## La5Rh2Au in P321
ML-r2SCAN results
bare plasma frequency ω_pl: 1.93 eV

## Hf₇Sn₄Bi₁₀As₄ in P4mm, No. 99
ML-r2SCAN+rVV10 results
bare plasma frequency ω_pl: 3.90 eV

## In₃Al₂Zn in Cmmm, No. 65
ML-r2SCAN results
bare plasma frequency ω_pl: 9.45 eV

## UCuP2 in I4/mmm
ML-r2SCAN results
bare plasma frequency ω_pl: 3.11 eV

## Y₈SbGa₂ in Immm, No. 71
ML-r2SCAN results
bare plasma frequency ω_pl: 1.95 eV

## Cs₂Mn₃PbI₁₂Br in P4mm, No. 99
ML-r2SCAN+U+rVV10 results
bare plasma frequency ω_pl: 1.37 eV

## Pt2IrSe6 in C2/m
ML-r2SCAN+rVV10 results
bare plasma frequency ω_pl: 2.21 eV

## ZrTi₄Ir in C2/m, No. 12
ML-r2SCAN results
bare plasma frequency ω_pl: 3.05 eV

## Y₄AcTe₅ in I4/mmm, No. 139
ML-r2SCAN+rVV10 results
bare plasma frequency ω_pl: 4.67 eV

## SmNiSi₂ in Cmcm, No. 63
ML-r2SCAN results
bare plasma frequency ω_pl: 4.65 eV

## Ag24CdSn7 in Imm2
ML-r2SCAN, from the Fermi surface results
average plasma frequency ω_p: 5.48 eV

## NiZrSnSe₃ in Cmcm, No. 63
ML-r2SCAN+rVV10 results
bare plasma frequency ω_pl: 0.47 eV

## MgPdPtAu in Pmmm, No. 47
ML-r2SCAN results
bare plasma frequency ω_pl: 5.87 eV

## LaFeSn₂ in P-1, No. 2
ML-r2SCAN results
bare plasma frequency ω_pl: 1.80 eV

## RhPt₅Ag₂ in P4/mmm, No. 123
ML-r2SCAN results
bare plasma frequency ω_pl: 5.35 eV

## Ca₁₅Ga₁₆PtAu₆ in I4/mmm, No. 139
ML-r2SCAN results
bare plasma frequency ω_pl: 2.66 eV

## Zr5Co4 in C2/m
ML-r2SCAN results
bare plasma frequency ω_pl: 2.40 eV

## Y₄Zr₉Co₈Sn₂₇ in Amm2, No. 38
ML-r2SCAN results
bare plasma frequency ω_pl: 1.99 eV

## SrY₉Al₄ in I422, No. 97
ML-r2SCAN results
bare plasma frequency ω_pl: 1.53 eV

## Ti₂RuPd in I4/mmm, No. 139
ML-r2SCAN results
bare plasma frequency ω_pl: 4.43 eV

## trinickel tetrasulfide in P-1, No. 2
ML-r2SCAN results
bare plasma frequency ω_pl: 2.13 eV

## LaPdZnAl₂ in I4cm, No. 108
ML-r2SCAN results
bare plasma frequency ω_pl: 5.05 eV

## Mg₃Sn₇Cu₂ in R-3m, No. 166
ML-r2SCAN results
bare plasma frequency ω_pl: 5.93 eV

## La6Mg5Al in Immm
ML-r2SCAN results
bare plasma frequency ω_pl: 2.44 eV